Rough figures, taken from calculations and perturbed at random

Formula  Space group  Case  Method  Remark  Result
4H-SiC  -  Mg on the Si site complexed with As on the Si site  approximate DFT-HSE06  -  association energy (> 0 is attractive) for (As(Si)–Mg(Si))^{×} from As(Si)^{•} + Mg(Si)′ 0.24 eV
anatase (TiO2)  -  N on the O site complexed with Al on the Ti site  approximate DFT-HSE06  Al_Ti–N_O(+6) may not be converged  association energy (> 0 is attractive) for EF = Ev + Eg/2 1.15 eV
zircon-type ZrSiO4  -  interstitial Mo (Mo(i)) diffusion, +6 charge state  approximate DFT-r2SCAN  -  migration energy along [0 0 1] 1.53 eV
wurtzite AlN  P6_3mc  Ti on the Al site complexed with S on the N site  approximate DFT-HSE06  -  association energy (> 0 is attractive) for (S(N)–Ti(Al))^{•} from S(N)^{•} + Ti(Al)^{×} 0.03 eV
beta-Si3N4  -  Si on the N site complexed with P on the Si site  approximate DFT-HSE06  P_Si–Si_N(-1) can rearrange into a lower defect; P_Si–Si_N(-2) can rearrange into a lower defect; P_Si–Si_N can rearrange into a lower defect  (1−/2−) double acceptor level above the valence band 5.31 eV
diamond cubic Si  Fd-3m  Ni in an interstitial position complexed with substitutional Ge  approximate DFT-HSE06  Ge_Si–Ni_i(+1) is lower with its parts further apart; Ge_Si–Ni_i(0) is lower with its parts further apart  (1+/0) donor level above the valence band -0.21 eV
α-Al2O3  R-3c  F on the O site complexed with Ca on the Al site  approximate DFT-HSE06  -  association energy (> 0 is attractive) for p-type limit, EF = Ev 0.08 eV
monoclinic HfO2  -  Ta on the Hf site complexed with Si on the Hf site  approximate DFT-HSE06  some electrons of Si_Hf–Ta_Hf(-2) may be the host's own; some electrons of Si_Hf–Ta_Hf(-3) may be the host's own  (2−/3−) triple acceptor level above the valence band 5.82 eV
wurtzite BeO  P6_3mc  O vacancy defect  approximate DFT-HSE06  -  (2+/1+) double donor level above the valence band 4.3 eV
MgO  Fm-3m  B on Mg's site next to Ti on Mg's site  approximate DFT-HSE06  B_Mg–Ti_Mg can rearrange into a lower defect  association energy (> 0 is attractive) for (B(Mg)–Ti(Mg))′ from B(Mg)′ + Ti(Mg)^{×} 0.66 eV
zinc-blende CdTe  -  v(Te)-mediated Cl(Te) diffusion, +3 charge state  approximate DFT-r2SCAN  The guest and the vacancy have formal charges of one sign, so they may repel, and be kept together only by the definition; The lowest form's or the saddle's largest moves, in the smaller cell and then in HSE06, add up to over 0.8 Å, so HSE06's value is less sure  migration energy (Em) for three-dimensional transport 1.3 eV
low quartz (SiO2)  -  N on the O site complexed with C on the O site  approximate DFT-HSE06  C_O–N_O(-3) may not be converged  association energy (> 0 is attractive) for n-type limit, EF = Ec -0.84 eV
ordered zinc-blende Si0.5Ge0.5  -  interstitial O (O(i)) diffusion, neutral  approximate DFT-r2SCAN  The final single points moved r2SCAN's barrier by -0.16 eV, so it depends on the k-points, or on which electronic state a run finds  migration energy (Em) for three-dimensional transport 2 eV
monoclinic ZrO2  P21/c  vacancy of O next to a vacancy of O  approximate DFT-HSE06  -  association energy (> 0 is attractive) for (v(O)–v(O))^{•••} from v(O)^{•} + v(O)^{••} -0.17 eV
diamond-cubic Ge  Fd-3m  Li in an interstitial position complexed with a monovacancy  approximate DFT-HSE06  the atom fills the vacancy  (0/1−) acceptor level above the valence band 1.07 eV
zinc-blende GaAs  F-43m  Zn on the Ga site complexed with B on the Ga site  approximate DFT-HSE06  -  association energy (> 0 is attractive) for neutral defects -0.04 eV
ZnGaInO4  P2/m  O vacancy defect complexed with a Ga vacancy defect, atomically ordered alloy  approximate DFT-HSE06  the host may rearrange around v_Ga–v_O(+2); a lower state of v_Ga–v_O(+2) may be missing  (2+/0) transition level above the valence band 1.35 eV
bixbyite In2O3  -  In vacancy defect complexed with Mg on the In site  approximate DFT-HSE06  -  (0/1−) acceptor level above the valence band 2.14 eV
tetragonal TiSrO3  -  Nb on the Ti site complexed with Mg on the Ti site  approximate DFT-HSE06  sensitive to the host's soft mode; the perfect host can distort, which the reference lacks  association energy (> 0 is attractive) for (Mg(Ti)–Nb(Ti))′ from Mg(Ti)′′ + Nb(Ti)^{•} 0.58 eV
hcp Ti  -  interstitial O (O(i)) diffusion  approximate DFT-r2SCAN  -  migration energy (Em) for three-dimensional transport 2.54 eV
wurtzite GaN  -  Mn on the Ga site complexed with As on the N site  approximate DFT-HSE06  -  (0/1−) acceptor level below the conduction band 1.22 eV
h-BN  -  B vacancy defect complexed with Be on the B site  approximate DFT-HSE06  Be_B–v_B(0) can rearrange into a lower defect; Be_B–v_B(0) has rearranged away from the named sites; Be_B–v_B can rearrange into a lower defect  (0/1−) acceptor level above the valence band 2.07 eV
HfSiO4  I4_1/amd  N on the O site complexed with N on the O site  approximate DFT-HSE06  -  association energy (> 0 is attractive) for (N(O)–N(O))^{×} from N(O)^{×} + N(O)^{×} 1.17 eV
molybdenite (MoS2)  P6_3/mmc  Se on the S site complexed with Re on the Mo site  approximate DFT-HSE06  -  (1+/0) donor level above the valence band 0.71 eV
cubic InP  F-43m  Sn on the In site complexed with P on the In site  approximate DFT-HSE06  -  association energy (> 0 is attractive) for (P(In)–Sn(In))^{•••} from P(In)^{••} + Sn(In)^{•} -0.48 eV
YOF  R-3m  Ni migration by the interstitial mechanism, rhombohedral, charge 0  approximate DFT-r2SCAN  -  migration energy in the (0 0 1) plane 0.54 eV
cubic GaP  -  P vacancy defect complexed with Te on the P site  approximate DFT-HSE06  Te_P–v_P can rearrange into a lower defect  (2+/0) transition level above the valence band 0.82 eV
HfZrO4  Pc  Ga on Hf's site next to W on Hf's site, an ordered alloy  approximate DFT-HSE06  some electrons of Ga_Hf–W_Hf(-4) may be the host's own; some electrons of W_Hf(-3) may be the host's own; a level of Ga_Hf–W_Hf may be missing  association energy (> 0 is attractive) for (Ga(Hf)–W(Hf))′′′′ from Ga(Hf)′ + W(Hf)′′′ -0.46 eV
A-type La2O3  -  Si on the La site complexed with Hf on the La site  approximate DFT-HSE06  the host may rearrange around Hf_La–Si_La(+4); the host may rearrange around Hf_La–Si_La(+5)  (5+/4+) transition level above the valence band 0.04 eV
bixbyite Y2O3  -  interstitial F (F(i)) diffusion, -1 charge state  approximate DFT-r2SCAN  -  migration energy (Em) for three-dimensional transport 2.52 eV
CaF2  Fm-3m  Y on Ca's site next to a vacancy of F  approximate DFT-HSE06  -  (2+/1+) double donor level above the valence band 6.97 eV
CuAu-I ordered InGaAs2  P-4m2  Sn on In's site next to a vacancy of In, an ordered alloy  approximate DFT-HSE06  Sn_In–v_In can rearrange into a lower defect  (0/1−) acceptor level below the conduction band 0.55 eV